Surrogate-model predictions

At the ML-estimated r2SCAN+rVV10 level, orthorhombic Cu₃Sn(100)/hexagonal Nd(0001) shows a work of separation of 2.39 J/m². According to ML-estimated r2SCAN+rVV10, I41md NbAs(001) on Pbam Ti9Se2(010) has a work of separation of 3.66 J/m². At the ML-estimated r2SCAN+rVV10 level, Pm-3m ScRh3(100) on Fm-3m Ag(110) shows a work of separation of 3.14 J/m². According to ML-estimated r2SCAN+rVV10, P6/mmm LaCu2(10-11) on C2/c Cu6Sn5(001) has a work of separation of 2.25 J/m². At the ML-estimated r2SCAN+rVV10 level, cubic InP(110)/cubic Xe(100) shows a work of separation of 0.14 J/m². At the ML-estimated r2SCAN+rVV10 level, P4/mmm PdHg(101) on P41212 TeO2(100) (remark: this method failed a lab check: work of separation) shows a work of separation of 0.63 J/m². According to ML-estimated r2SCAN+rVV10, orthorhombic ScSi(010)/tetragonal ScVO₄(110) (remark: this method failed a lab check: work of separation) has a work of separation of 1.42 J/m². At the ML-estimated r2SCAN+rVV10 level, orthorhombic HfSi₂(010)/monoclinic NbSe₃(001) shows a work of separation of 2.01 J/m². According to ML-estimated r2SCAN+rVV10, rock salt-structured TaC(001) covered by Cd(0001) (remark: this method has passed no lab check, and failed one on pairs that react) has a work of separation of 1.13 J/m². According to ML-estimated r2SCAN+rVV10, P6/mmm NbB2(10-11) on P42/mnm TiO2(110) (remark: this method failed a lab check: work of separation) has a work of separation of 1.05 J/m². According to ML-estimated r2SCAN+rVV10, P6/mmm SrPd5(10-10) on Pm-3m NdCd(100) has a work of separation of 4.12 J/m². According to ML-estimated r2SCAN+rVV10, hexagonal Hf(0001)/cubic PbSe(100) (remark: this method failed a lab check: work of separation) has a work of separation of 2.67 J/m². According to ML-estimated r2SCAN+rVV10, tetragonal Pr₂O₂Te(103)/cubic AlAs(110) has a work of separation of 0.89 J/m². According to ML-estimated r2SCAN+rVV10, cubic RuAl(100)/tetragonal KGa₃(112) (remark: this method failed a lab check: work of separation) has a work of separation of 3.7 J/m². At the ML-estimated r2SCAN+rVV10 level, fcc Pd(100)/tetragonal ZrH₂(101) shows a work of separation of 3.77 J/m². At the ML-estimated r2SCAN+rVV10 level, chalcopyrite MgGeP₂(110)/monoclinic NdS₂(100) shows a work of separation of 0.76 J/m². According to ML-estimated r2SCAN+rVV10, Fd-3m C(110) on Cc Cu2SiS3(010) has a work of separation of 1.85 J/m². At the ML-estimated r2SCAN+rVV10 level, rock salt-structured KBr(001) covered by CoAl(110) (remark: this method failed a lab check: a work of adhesion's change between two substrates) shows a work of separation of 0.33 J/m². At the ML-estimated r2SCAN+rVV10 level, Mg(0001) on MoN(0001) (δ-MoN structure) (remark: this method has passed no lab check, and failed one on pairs that react) shows a work of separation of 3.05 J/m². At the ML-estimated r2SCAN+rVV10 level, CsCl-type PrHg(100)/hexagonal ZnO(112̄0) (remark: this method failed a lab check: work of separation) shows a work of separation of 2.86 J/m². According to ML-estimated r2SCAN+rVV10, tetragonal ZrH₂(101)/tetragonal Ta₂B(001) has a work of separation of 3.25 J/m². According to ML-estimated r2SCAN+rVV10, cubic GaAs(111)A/cubic Cs₂TeBr₆(111) has a work of separation of 0.4 J/m². According to ML-estimated r2SCAN+rVV10, cubic TiRu(110)/cubic PbS(110) (remark: this method failed a lab check: work of separation) has a work of separation of 2.45 J/m². According to ML-estimated r2SCAN+rVV10, hexagonal Nb₂AlC(0001)/orthorhombic LiC(112) (remark: this method failed a lab check: work of separation) has a work of separation of 2.86 J/m². At the ML-estimated r2SCAN+rVV10 level, Fm-3m Pt(110) on Fm-3m PtIn2(111) shows a work of separation of 3.39 J/m². At the ML-estimated r2SCAN+rVV10 level, Pm-3m CuAu3(100) on Fm-3m PbS(100) (remark: this method failed a lab check: work of separation) shows a work of separation of 1.21 J/m². According to ML-estimated r2SCAN+rVV10, AgMg(110) on CaO(110) (rock salt structure) (remark: this method failed a lab check: a work of adhesion's change between two substrates) has a work of separation of 1.46 J/m². According to ML-estimated r2SCAN+rVV10, CuAl2-structured Ta₂Si(101) covered by In(101) (remark: this method has passed no lab check, and failed one on pairs that react) has a work of separation of 2.25 J/m². According to ML-estimated r2SCAN+rVV10, P4/mmm TiAlN2(001) [rock salt (100)] on Fd-3m LuIr2(110) has a work of separation of 3.34 J/m². According to ML-estimated r2SCAN+rVV10, tetragonal CdZnTe₂(100) [zincblende (110)]/tetragonal K₂UO₄(001) has a work of separation of 0.25 J/m². According to ML-estimated r2SCAN+rVV10, P4/nmm HfSiS(001) on Pa-3 FeS2(100) (remark: this method failed a lab check: work of separation) has a work of separation of 0.38 J/m². At the ML-estimated r2SCAN+rVV10 level, I4/mcm CuAl2(211) on Fm-3m ScSe(100) shows a work of separation of 1.32 J/m².